Machine-learning estimates, not calculations

formula & case & method & binding energy for all-neutral constituents [eV] \\
\hline
polar orthorhombic HfO2 & Fe at a site normally held by Hf with Na substituting for Hf as its nearest neighbour & surrogate HSE06 & 0.77 \\